Estimated by a model fitted to DFT

ML-predicted DFT-r2SCAN gives Hᵢ migration in SiO₂ in P3₂21, No. 154 (α-quartz, 1+ charge state) a migration barrier of 0.48 eV.
ML-estimated DFT-HSE06 gives In migration by the interstitial mechanism in SiC in P63mc (4H, charge +1) a migration barrier of 2.25 eV.
estimated DFT-HSE06 predicts that the Cr-Cu pair (Crᵢ–Cuᵢ) in monoclinic ZrO₂ in P2₁/c, No. 14 has a binding energy Eb (Fermi level at the host's own trapped hole's level, positive means attraction) of -1.11 eV.
ML-predicted DFT-HSE06 gives In migration by the interstitial mechanism in HfO2 in Pca21 (polar orthorhombic, charge +3) a migration barrier of 2.29 eV.
ML-predicted DFT-HSE06 predicts that the Y-vacancy pair (Y(Ga)–V(N)) in GaN (remark: shallow levels aren't counted) has a (3+/2+) thermodynamic transition level above the valence band edge of 0.33 eV.
surrogate DFT-HSE06 gives the W-W pair (W(Al)–W(Al)) in theta-Al₂O₃ (remark: shallow levels aren't counted) a (3+/2+) thermodynamic transition level above the valence band edge of 2.23 eV.